## Nb17Zn7Cu7Ru [P-3m1], (11-20) surface
ML-DFT (r2SCAN) results
surface energy σ: 2.13 J/m2

## stannite-type CZTS, gold-on-zinc substitution (Au(Zn))
ML-DD-RSH-CAM results
remark: further charges may be stable
charge-state transition level (1+/0) referenced to the VBM: 0.50 eV

## aluminum nitride [#156], (11-20) surface plane
ML-r²SCAN+rVV10 results
valence band maximum below the vacuum level: 5.89 eV

## amorphous BeGeO3 on GaN
ML-r²SCAN with hybrid band edges results
remark: a learned potential made the glass; this method failed a lab check
ΔEc (barrier for electrons): 1.71 eV

## BaSr7Cu2Co6O24 [Amm2]
ML-r²SCAN+U results
formation enthalpy: -1.83 eV/atom

## CoAu7 [#225], (111) surface plane
ML-DFT (r2SCAN) results
O adsorption energy (r2SCAN): 1.49 eV

## CsKTe [#129]
ML-r²SCAN+rVV10 results
mh: 2.74 m0

## ML SnS2 contacted by Y(10-10)
ML-r²SCAN+rVV10 results
Wad (unrelaxed): 8.66 J/m2

## LiBiCl4 [#18]
ML-r²SCAN+rVV10 results
formation enthalpy: -1.51 eV/atom

## Hf2Cu on GaN(10-10)
ML-r²SCAN with HSE06 band edges results
remark: this method failed a lab check
n-type Schottky barrier height: 0.62 eV

## YZnInSe3 [#62], (010) surface plane, from the bulk band edges
ML-r²SCAN+rVV10 results
valence band maximum below the vacuum level: 4.74 eV

## GaNiAl [I4mm]
ML-hybrid DFT (HSE06) results
predicted energy gap: 0.00 eV

## Ti2AlN/GaSb(100) Schottky contact
ML-r²SCAN with HSE06 band edges results
remark: this method failed a lab check
n-type Schottky barrier height: 0.38 eV

## interface between crystalline ZnY and a-ZrO2, interfacial oxygen 2 nm⁻²
ML-DFT (r2SCAN) results
remark: a learned potential made the glass
W_sep (unrelaxed): 4.32 J/m2

## zinc thioaluminate [#82], silicon-on-aluminum substitution (Si(Al))
ML-DD-RSH-CAM results
remark: further charges may be stable
acceptor ionization energy (0/1−): 4.04 eV

## Ra(C6H4O2P)(PO3) [#2], (10-1) surface plane
ML-r²SCAN+rVV10 results
valence band maximum below the vacuum level: 6.12 eV

## KNbxSb1−xO3 (x = 0.25)/KSbO3 interface, coherently strained to (001)-oriented KTa0.5Nb0.5O3
an ML model of a dielectric-dependent hybrid with spin–orbit coupling results
remark: this method failed a lab check
conduction band offset (KSbO3 relative to KNb0.25Sb0.75O3): -1.62 eV

## PdFe2 [P-3m1], (01-11) surface
ML-BEEF-vdW, on RPBE's structures results
ΔE_CO* (BEEF-vdW): -1.32 eV

## La0.71Ba0.29Ox glass
ML-DFT (r2SCAN) results
remark: a learned potential made the glass
low-frequency dielectric constant: 22.4

## NiIrCuSn [#216]
ML-DFT (r2SCAN) results
formation enthalpy: -0.07 eV/atom

## Li5ScO4 [P2]
ML-DFT (r2SCAN) results
electronic dielectric constant: 3.19

## AlRuO4 [P4]
ML-DFT (r2SCAN) results
remark: without LO-TO splitting
ω_max(Γ): 802 cm^-1

## TbMg(100) (Pm-3m) deposited on Tm2O3(110) (Ia-3)
ML-r²SCAN+rVV10 results
remark: this method failed a lab check
work of separation: 1.75 J/m2

## S6Sn2Ge [#71]
ML-DFT (r2SCAN) results
remark: without LO-TO splitting
ω_max(Γ): 412 cm^-1

## AgNiSbSe3 [#19], fluorine-on-selenium substitution (F(Se))
ML-r²SCAN with HSE06 band edges results
remark: further charges may be stable
charge-state transition level (1+/0) referenced to the VBM: 0.69 eV

## Li2Ga2TiHfO8 [#19], (100) surface plane
ML-DFT (r2SCAN) results
surface energy σ: 1.18 J/m2

## silicon hafnium titanium oxide glass (Hf/(Si+Hf+Ti) = 0.15, Ti/(Si+Hf+Ti) = 0.04)
ML-DFT (r2SCAN) results
remark: a learned potential made the glass
low-frequency dielectric constant: 5.13

## amorphous SiO2/HfO2 with an oxide layer of 75% Ce and 25% Nd
ML-DFT (r2SCAN) results
remark: a learned potential made the glass; this method failed a lab check; the HfO2 is largely crystalline
Vth change: -0.490 V

## VHS2 [#160]
ML-r²SCAN+rVV10 results
mh: 1.34 m0

## K3Rb2Mg3Zn2Ag5S10 [#13]
ML-hybrid DFT (HSE06) results
predicted energy gap: 2.80 eV

## Sr2LaGe3O9 [#65], strontium–lanthanum anti-site defect pair, charge: 0
ML-r²SCAN+U results
energy required to interchange two atoms on nearby lattice sites: -0.31 eV

## TlIn2NpBr6 [#5]
ML-r²SCAN+rVV10 results
incompressibility: 14.9 GPa